1. Pa-3 PtP2(110) on P-3m1 MgBe2N2(0001): ML-r2SCAN+rVV10 (remark: this method failed a lab check) separation work 0.7 J m⁻²
2. HgZn2Se3 (Imm2): ML-hybrid DFT (HSE06) estimated VBM–CBM gap 1.4 eV
3. CrSi4WN8 (R-3c): ML-DFT (r2SCAN) high-frequency relative permittivity 5.9
4. ZnTe(110) (F-43m) on BaGeF6(01-12) (R-3m): ML-r2SCAN+rVV10 with HSE06 band edges ΔEv (film relative to the substrate) 5.5 eV
5. GaSb/In0.0625Al0.9375As on In0.375Al0.625As(001): ML-HSE06 + SOC (remark: this method failed a lab check) ΔEv (first layer relative to the second layer) 1.4 eV
6. Ni8O (P-3m1, trigonal): ML-r2SCAN, quasi-harmonic to first order direction-averaged linear expansion coefficient αL(300 K) computed with the r2SCAN functional 12 10⁻⁶/K
7. KCaSb(001) (P4/nmm, tetragonal): ML-DFT (r2SCAN) ionization energy 3.0 eV
8. interface between Ir(111) and Pt2Si(101): ML-r2SCAN+rVV10 (remark: this method failed a lab check) ideal work of separation (W_sep) 3.2 J m⁻²